Please note that all values here are machine-learned estimates of the indicated method's results, not actual calculations or measurements. Some random noise has been added.

With estimated HSE06, the trap binding energy (last interstitial only, all species neutral, positive if trapped) for the dopant-decorated vacancy CV in diamond cubic Si (Fd-3m) with interstitial fluorine attached is 2.97 eV.
With the estimated HSE06 functional, the interstitial binding energy (relative to the existing neutral cluster and a distant neutral interstitial, positive if bound) for the defect in germanium made by adding the Hf_i defect to a vacancy whose nearest neighbours include one Al works out to 2.7 eV.
[estimated HSE06] The E_b for neutral pair from neutral constituents (positive if bound) for Se on F's site next to interstitial Mo in CaF2 (Fm-3m) is 6.0 eV.
We report the estimated r2SCAN work of separation after relaxation for Pb(111) on NaCl(001) with an amount of carbon equivalent to 1.25 ML where the two meet (remark: not checked against measurements) as 0.1 J/m^2.
Our estimated r2SCAN estimate of the segregation energy (minimum dopant energy over interface sites minus its energy within the semiconductor) for one selenium atom in place of a host Ge atom at the interface of Ge(111) with an overlayer of Ru (hcp) (remark: an idealized interface) is -2.6 eV.
For an extra sulfur atom on the monolayer and scandium occupying one Te site side by side in monolayer MoTe2, we find the estimated HSE06 defect binding energy (pair and separate parts all uncharged, positive means bound) to be 2.0 eV.
Based on estimated HSE06, the E_b (neutral defects, positive if bound) for Ni in an interstitial position complexed with Ti in an interstitial position in ZnTe is estimated at 1.3 eV.
Within the estimated HSE06 approximation, the pairing energy (neutral defects, positive if bound) for a substitutional Mo impurity next to B in an interstitial position in diamond-cubic Ge takes the value 2.12 eV.
The predicted cluster binding energy (isolated neutral vacancy and dopants minus the neutral cluster) for a vacant site bordered by two S and two C in substitutional positions in Si (silicon), using estimated HSE06, is about 7.1 eV.
As for Mn_i-Mo_i in α-quartz germania (P3121), the association energy for neutral pair from neutral constituents (positive if bound) with estimated HSE06 comes out at about 1.9 eV.
In estimated HSE06, the interstitial detachment energy (cost of moving the added interstitial far from the cluster, all species neutral) associated with the Bi4V cluster in Si-I after capturing an extra hafnium atom between lattice sites is 0.62 eV.
For the work of separation (relaxed, with the impurity staying on whichever surface gives the lower energy) for Cr(110) on Zr-terminated SrZrO3(101) with 0.58 ML of titanium between them (remark: this method failed a lab check: a work of adhesion's change between two substrates), the estimated r2SCAN+rVV10 value is about 2.3 J/m^2.
For the segregation energy (dopant energy at the best interface site minus that inside the semiconductor) for an interface between ZrGe (FeB type) and Si(111) containing a single nitrogen interstitial (remark: an idealized interface), the estimated r2SCAN value is -1.9 eV.
Result for Se on Te's site next to interstitial B in zinc-blende CdTe (F-43m), estimated HSE06 level, binding energy (positive if they attract) (between neutral defects): 1.0 eV.
